Neither calculated nor measured, every value below is a machine-learned model's estimate of what the named method would find. Some random noise has been added.

The pair binding energy for neutral defects (positive means attraction) obtained with ML-estimated hybrid DFT (HSE06) for a complex of Y substituting for Al and a B interstitial defect in alpha-alumina is 1.0 eV.
ML-estimated hybrid DFT (HSE06) | the Cd–Ru complex (Cd(Si)–Ru(i)) in Si | association energy for neutral pair from neutral constituents (positive = bound) | about 1.9 eV
For the best-site segregation energy (interface minus semiconductor interior) of substitutional boron on the Si site in the interfacial region of WNi₄/Si(111) (remark: an idealized interface), ML-estimated DFT (r2SCAN) yields about -0.72 eV.
For a complex of an interstitial Ag atom and an Au-on-Ge substitution (Ag_i–Au_Ge) in zinc-blende Si0.5Ge0.5 (No. 216, atomically ordered alloy), the ML-estimated hybrid DFT (HSE06) association energy (positive means attraction) for neutral defects is 1.3 eV.
According to ML-estimated hybrid DFT (HSE06), the total neutral-cluster binding energy for a cluster of two Sb and one In substituted next to a vacancy in silicon equals 4.82 eV.
We consider the tin-scandium pair (Sn_{Ti}–Scᵢ) in rutile TiO₂, for which the ML-estimated hybrid DFT (HSE06) E_bind for neutral defects (> 0 is attractive) is about 0.20 eV.
Within the ML-estimated hybrid DFT (HSE06) approximation, the incremental interstitial binding energy for α-Ge containing the Mn_i defect attached to a monovacancy with three Ga substituted in its first shell (remark: all defects neutral) takes the value 2.6 eV.
What does ML-estimated hybrid DFT (HSE06) give for the incremental interstitial binding energy of interstitial nitrogen attached to the vacancy-dopant cluster As2V in silicon-I (remark: all defects neutral)? 2.81 eV.
In the case of Ga on B's site next to P on N's site in h-BN (P63/mmc), the complex binding energy for neutral defects (isolated defects minus complex) from ML-estimated hybrid DFT (HSE06) is 2.01 eV.
As for a defect pair of a Zn vacancy and Ti at the Zn position (VZn–TiZn) in cubic ZnTe, the pairing energy (energy cost of separating the pair) for neutral defects with ML-estimated hybrid DFT (HSE06) comes out at 2.6 eV.
Our ML-estimated hybrid DFT (HSE06) estimate of the binding energy Eb for neutral defects (positive = bound) for the palladium–carbon complex (Pd_Zr–C_i) in ZrSiO4 (I41/amd, tetragonal) is 3.6 eV.
